* Li5NiCo3Si3O12 [Pc, No. 7]: ML-r²SCAN+U modulus of rigidity 46.2 GPa
* ScPd/ZnO(10-10): ML-r²SCAN with HSE06 band edges (remark: this method failed a lab check) E_c − E_F at the interface -0.28 eV
* Ni2ZrSn [P63/mmc, No. 194]: ML-PBEsol incompressibility 163 GPa
* Rh3Au [Pmmm, No. 47]: ML-r2SCAN estimated energy band gap 0.00 eV
* F-43m GaAs(110) on Pnma MgB4(100), fit 2: ML-r²SCAN+rVV10 with HSE06 band edges band offset VBM(film) − VBM(substrate) -1.14 eV
* Ti3AlC(110)/LaCuO2(01-12) contact: ML-r²SCAN+rVV10 with HSE06 band edges (remark: this method failed a lab check) E_c − E_F at the interface 1.01 eV
* La3Al3CrInN9 [I-42m, No. 121]: ML-DD-r²SCANH with spin-orbit coupling estimated energy band gap 2.52 eV
* LuNbO4(112) surface [I41/a, No. 88], from the bulk band edges: ML-r2SCAN valence band maximum below the vacuum level 7.77 eV
* Ga3AlO6 [R-3, No. 148], substitutional Si on the Ga site (Si_Ga): ML-r²SCAN with HSE06 band edges (remark: further charges may be stable) trap level E_t − E_v (+/0) 5.30 eV
* Sr5Al3F19 [I4/m, No. 87]: ML-r2SCAN (remark: without LO-TO splitting) highest optical phonon frequency at Γ 674 cm^-1
* KCl(100) on Mo2GaC(0001): ML-r²SCAN+rVV10 (remark: this method failed a lab check) work of separation 0.77 J/m2
* amorphous Ge38As22Se40: ML-r²SCAN+rVV10 (remark: a learned potential made the glass) mass density 4.71 g cm⁻³
* Na6PdS11 [P-1, No. 2]: ML-r2SCAN ε_∞ (r2SCAN) 4.85
* Ru3Tl/SiO2 interface: ML-r2SCAN (remark: a learned potential made the glass; this method failed a lab check) effective work function (EWF) 4.05 eV
* Ba2ScUO6 [Fm-3m]: ML-HSE06 high-frequency relative permittivity 4.19
* Mg4Ge3Pt3O16 [R3, No. 146]: ML-r2SCAN incompressibility 189 GPa
* LaRhTeO6 [P321, No. 150]: ML-HSE06 high-frequency relative permittivity 4.18
* TaMoN(001)/La2O2Te(101) contact, fit 2: ML-r²SCAN+rVV10 with HSE06 band edges (remark: this method failed a lab check) E_c − E_F at the interface 0.93 eV
* junction between GaAs and GaP1−xSbx (x = 0.375), coherently strained to (001)-oriented In0.625Ga0.375As: ML-HSE06 + spin-orbit coupling (remark: this method failed a lab check) band offset VBM(first layer) − VBM(second layer) -0.11 eV
* Sc in Al at 800 K: ML-r2SCAN free energy change per solute atom on segregation from the bulk to grain boundaries -0.36 eV
* WMoSe4 [Amm2, No. 38], substitutional N on the Se site (N_Se), in the growth that favours it most: ML-r²SCAN+rVV10 with HSE06 band edges (remark: further charges may be stable) defect formation enthalpy with the Fermi energy at midgap 1.03 eV
* Y2ZnNiCl2O4 [P1, No. 1]: ML-r²SCAN+D4 incompressibility 76 GPa
* CrZr2S4 [C2/m, No. 12]: ML-PBEsol electrical resistivity at 300 K 117 μΩ cm
* In0.6875Al0.3125As/In0.75Ga0.25As0.8125P0.1875 on InP(001): ML-HSE06 + spin-orbit coupling (remark: this method failed a lab check) band offset CBM(second layer) − CBM(first layer) -0.30 eV